Machine-learning estimates, not calculations

formula	system	functional	result
polar orthorhombic HfO2	first-neighbour pair formed by Ba on the Hf sublattice and the F_O substitutional defect	ML-HSE06	binding energy for all-neutral constituents 4.82 eV
α-Al2O3	complex of substitutional Sb on the Al sublattice and a Cu_i interstitial	ML-HSE06	binding energy of the complex formed via Sb_Al(-2) + Cu_i(-1) → Sb_Al–Cu_i(-3) 0.92 eV